ML-r2SCAN with HSE06 band edges gives the Ca3Au/β-Ga2O3(001) interface (remark: this method failed a lab check) an electron barrier of -0.1 eV.
ML-HSE06 predicts that orthorhombic LiSiPS in Pca21, no. 29 has an estimated band gap of 3.2 eV.
ML-r²SCAN predicts that I in Cu at 400 K has a free energy of segregation to grain boundaries of -1.3 eV.
ML-r2SCAN+rVV10 gives orthorhombic Mg3Y2Se6 in Aem2, no. 39 a mean lattice thermal conductivity with one isotope of each element at 300 K by the Boltzmann equation in r2SCAN of 2.0 W/(m K).
ML-r²SCAN predicts that Sc in Rh at 600 K has a free energy of segregation to grain boundaries of -0.5 eV.
ML-HSE06 with spin–orbit coupling predicts that the Al0.9375Ga0.0625As0.5625P0.4375/MgS0.4375Se0.5625 heterojunction grown on InP(001) (remark: this method failed a lab check) has a hole barrier from the first layer into the second of 1.6 eV.
ML-r2SCAN+rVV10 gives the CuAu(101)/ζ-Fe2N-structured Mo2C(101) interface (remark: this method failed a lab check) a work of separation of 3.0 J/m².
ML-r2SCAN+rVV10 with HSE06 band edges predicts that C_Te in rhombohedral molybdenum ditelluride in R3m, no. 160 (under the most favorable growth conditions for the defect) (remark: further charges may be stable) has a formation energy with Fermi level in mid gap of 2.9 eV.
ML-HSE06 predicts that amorphous 48.2SiO2·17.6Sc2O3·34.1SrO (remark: a learned potential made the glass) has an estimated gap with tail states of 5.5 eV.
ML-r²SCAN predicts that Ca2HgSiTe2S2 in C2 has a formation energy of -1.2 eV per atom.
ML-r²SCAN predicts that amorphous SiO2/HfO2 with a mixed-oxide dipole layer (75% V, 25% Tl) (remark: a learned potential made the glass; this method failed a lab check; the HfO2 is largely crystalline) has a threshold shift of -0.51 V.
ML-r2SCAN+rVV10 gives amorphous 81.7ZrO2·18.3La2O3 (remark: a learned potential made the glass) a density of 5.7 g/cm³.
ML-r2SCAN with HSE06 band edges predicts that Hf on Ca's site in Ca3SeO6 in R-3 (remark: further charges may be stable) has a transition level above valence band (0/-1) of 4.0 eV.
ML-HSE06 with spin–orbit coupling predicts that AlAs/Si0.90625Sn0.09375 on Si0.25Ge0.75(001) (remark: this method failed a lab check) has a hole barrier from the first layer into the second of -0.6 eV.
ML-r2SCAN with hybrid band edges gives the Ga2AsP/a-Zr0.7Hf0.3O2 interface (remark: a learned potential made the glass; this method failed a lab check) an electron barrier of 1.2 eV.
ML-r2SCAN+rVV10 gives ScNiZn in Cmcm an estimated band gap of 0.0 eV.
ML-r²SCAN gives rhombohedral V3Cu3Ge2 in R32, no. 155 a shear modulus of 73 GPa.
ML-r2SCAN with HSE06 band edges gives the LaIr5/AlGaN2(10-10) interface (remark: this method failed a lab check) an electron barrier of 2.2 eV.
ML-r²SCAN gives monoclinic LiAgAl2F8 in Pc, no. 7 an estimated band gap of 3.7 eV.
ML-r2SCAN with HSE06's shift gives a-Si0.96La0.04O1.367N0.408 (remark: a learned potential made the glass; this method failed a lab check) an estimated Tauc gap of 5.6 eV.
ML-r²SCAN gives rhombohedral Ca10Mg5MnFe18Mo2 in R3m, no. 160 an estimated band gap of 0.0 eV.
ML-r²SCAN gives TiNb3B4 in Pmm2 an estimated band gap of 0.0 eV.
an ML model of the study of a defect (r2SCAN, against HSE06's band edges) gives W_Hf in orthorhombic Ca2HfO4 in Pbam, no. 55 (remark: further charges may be stable) a defect's formation energy in mid-gap, under the growth that favours it of 0.6 eV.
ML-r²SCAN predicts that Pd and Fe on each other's sites in monoclinic PdFe3Si4 in P21/m, no. 11 (charge: 0) has an energy to exchange two nearby atoms of 0.3 eV.
ML-r2SCAN+U gives Ti7Fe9Ni6Sb7O51 in Pbcm a shear modulus of 89 GPa.
ML-r²SCAN predicts that monoclinic Sm3Sc2ZnInGa2 in Cm, no. 8 has a resistivity at 300 K of 122 μΩ cm.
ML-r²SCAN predicts that the (11-20) surface of rhombohedral Y8Fe12O25(O2) in R3m, no. 160 has a surface energy of 1.3 J/m².
an ML model of a learned potential gives a-Si0.8Mg0.2O1.617N0.122 a density of 2.4 g/cm³.
ML-r²SCAN predicts that trigonal FrInZrF6 in P-31c, no. 163 has a hole mass of 2.8 m_e.
ML-HSE06 with spin–orbit coupling predicts that Si0.28125Ge0.71875/Si0.0625Ge0.9375 on Si0.75Ge0.25(110) (remark: this method failed a lab check) has a hole barrier from the first layer into the second of -0.2 eV.
ML-r2SCAN+rVV10 with HSE06 band edges predicts that the Bi2In4S9(001)/SiO2(100) [P43212] heterojunction has a valence offset (film less substrate) of 2.4 eV.
ML-r²SCAN predicts that V3CSb in Cmcm has a bulk modulus of 149 GPa.